{"formula": "CrFeO5Sr2", "sg": "P-6m2, No. 187", "xc": "ML-PBEsol+U", "static dielectric constant κ": 21}
{"formula": "kuksite (O14P2Pb3TeZn3)", "xc": "ML-r2SCAN", "static dielectric constant κ": 20}
{"formula": "Bi2MgNi2Zr", "sg": "I-42d, No. 122", "xc": "ML-r2SCAN", "static dielectric constant κ": 29}
{"formula": "Na4SiO4", "sg": "P42/n", "xc": "ML-r2SCAN", "static dielectric constant κ": 6.1}
{"formula": "B2Ca2MgO6", "sg": "C2/m, No. 12", "xc": "ML-r2SCAN", "static dielectric constant κ": 13}
{"formula": "Ag5Ho4Sn4O16F", "sg": "I-4", "xc": "ML-r2SCAN", "static dielectric constant κ": 19}
{"formula": "RbGeClO6", "sg": "P312", "xc": "ML-HSE06", "static dielectric constant κ": 6.3}
{"formula": "F6MnPbZn", "sg": "P-31c, No. 163", "xc": "ML-r2SCAN+U and HSE06", "static dielectric constant κ": 15}
{"formula": "Ca2O11P2Ti2", "sg": "Pmmn, No. 59", "xc": "ML-PBEsol+U", "static dielectric constant κ": 15}
{"formula": "YScPa2O8", "sg": "P-42m", "xc": "ML-r2SCAN", "static dielectric constant κ": 30}
{"formula": "Al2CuO4", "sg": "C2/m, No. 12", "xc": "ML-r2SCAN+U and HSE06", "static dielectric constant κ": 9}
{"formula": "Ca2GeSe4", "sg": "Ama2, No. 40", "xc": "ML-r2SCAN+rVV10", "static dielectric constant κ": 12}
{"formula": "Sb4SiSe8", "sg": "Cmce", "xc": "ML-r2SCAN and r2SCAN+rVV10", "static dielectric constant κ": 37}
{"formula": "Cl8Na7Tl", "sg": "P4/mmm, No. 123", "xc": "ML-r2SCAN+rVV10", "static dielectric constant κ": 8}
{"formula": "Cd2Mg5S19Zn12", "sg": "R3m, No. 160", "xc": "ML-r2SCAN and r2SCAN+rVV10", "static dielectric constant κ": 8}
{"formula": "C24H32Cl2N8O2Pt", "sg": "P-1, No. 2", "xc": "ML-r2SCAN", "static dielectric constant κ": 4.1}
{"formula": "Au2BaO2", "sg": "I41/amd, No. 141", "xc": "ML-PBEsol+U", "static dielectric constant κ": 17}
{"formula": "AgCF4N2Tl", "sg": "P-1, No. 2", "xc": "ML-r2SCAN", "static dielectric constant κ": 9}
{"formula": "Mn2Na2Se3", "sg": "C2/c, No. 15", "xc": "ML-r2SCAN and HSE06", "static dielectric constant κ": 9}
{"formula": "As4In2MgSn", "sg": "I-42m, No. 121", "xc": "ML-r2SCAN and r2SCAN+rVV10", "static dielectric constant κ": 14}
{"formula": "Mg3Mn2O8Sr", "sg": "P4mm, No. 99", "xc": "ML-r2SCAN+U and HSE06", "static dielectric constant κ": 16}
{"formula": "Ti3Sn2O8", "sg": "R-3m", "xc": "ML-r2SCAN", "static dielectric constant κ": 51}
{"formula": "HfO4Zr", "sg": "C2/m, No. 12", "xc": "ML-r2SCAN0", "static dielectric constant κ": 13}
{"formula": "Al2N4SrTi", "sg": "Pc, No. 7", "xc": "ML-r2SCAN", "static dielectric constant κ": 13}
{"formula": "FeO12P4", "sg": "P-1, No. 2", "xc": "ML-r2SCAN+U and HSE06", "static dielectric constant κ": 8}
{"formula": "Cr2O4Si", "sg": "Imma, No. 74", "xc": "ML-r2SCAN+U and HSE06", "static dielectric constant κ": 9}
{"formula": "Cs11TiNb3Te5S10", "sg": "P1", "xc": "ML-r2SCAN and r2SCAN+rVV10", "static dielectric constant κ": 7}
{"formula": "S3Sn2Sr", "sg": "Imm2, No. 44", "xc": "ML-r2SCAN", "static dielectric constant κ": 73}
{"formula": "Hg(H2PO3)2·H2O", "sg": "P-1, No. 2", "xc": "ML-r2SCAN and r2SCAN+rVV10", "static dielectric constant κ": 6.2}
{"formula": "C3Mg2", "sg": "C2/m, No. 12", "xc": "ML-r2SCAN", "static dielectric constant κ": 17}
{"formula": "CaCrFeLaO6", "sg": "Pc, No. 7", "xc": "ML-r2SCAN+U, with HSE06's ε∞", "static dielectric constant κ": 39}
{"formula": "CaCdSe2", "sg": "P63/mmc, No. 194", "xc": "ML-r2SCAN", "static dielectric constant κ": 17}